TiPb gate on Al2O3 by ML-r2SCAN meta-GGA (remark: a learned potential made the glass) → unrelaxed work of separation 0.59 J/m²
HfMo3Mn8 [P3m1, no. 156] by ML-r2SCAN meta-GGA → shear modulus 98 GPa